## MgZrO3 in Pnma, Sr on Zr's site
ML-r2SCAN, against HSE06's band edges results
deepest defect level measured from the nearest band edge: 1.53 eV